Formula, Theory, Remark, Gate electrode EWF [eV]
"interface between Ta₃In and a-HfO₂, with 7 interfacial O atoms per nm²", ML-r²SCAN, a learned potential made the glass; this method failed a lab check, 4.11
interface between TiSi₃ and a-SiO₂, ML-r²SCAN, a learned potential made the glass; this method failed a lab check, 4.26
interface between Pd₃Be and a-SiO₂, ML-r²SCAN, a learned potential made the glass; this method failed a lab check, 4.62
"interface between crystalline V₃Ru and a-HfO₂, with 2 interfacial O atoms per nm²", ML-r²SCAN, a learned potential made the glass; this method failed a lab check, 3.94
"interface between crystalline Ta₃YC₄ and a-ZrO₂, with 4.5 interfacial O atoms per nm²", ML-r²SCAN, a learned potential made the glass; this method failed a lab check, 3.59
interface between TaPb and a-ZrO₂, ML-r²SCAN, a learned potential made the glass; this method failed a lab check, 4.22
"interface between crystalline Hf₃Tl and a-Al₂O₃, with 7 interfacial O atoms per nm²", ML-r²SCAN, a learned potential made the glass; this method failed a lab check, 3.53
interface between Sc₃Ti and a-HfSiO₄, ML-r²SCAN, a learned potential made the glass; this method failed a lab check, 3.73
interface between crystalline ScTaC₂ and a-ZrO₂, ML-r²SCAN, a learned potential made the glass; this method failed a lab check, 4.36
interface between P and a-SiO₂, ML-r²SCAN, a learned potential made the glass; this method failed a lab check, 4.16
Sb3Mg on amorphous ZrO2, ML-r²SCAN, a learned potential made the glass; this method failed a lab check, 3.92
interface between GaNb and a-Al₂O₃, ML-r²SCAN, a learned potential made the glass; this method failed a lab check, 4.17
Ag3Pt on amorphous HfO2 with 2 O/nm² between them, ML-r²SCAN, a learned potential made the glass; this method failed a lab check, 5.22
interface between Sb₃Pd and a-HfSiO₄, ML-r²SCAN, a learned potential made the glass; this method failed a lab check, 4.74
"interface between Ta₃Ni and a-HfO₂, with 4.5 interfacial O atoms per nm²", ML-r²SCAN, a learned potential made the glass; this method failed a lab check, 3.98
AuPd on amorphous HfSiO4, ML-r²SCAN, a learned potential made the glass; this method failed a lab check, 5.25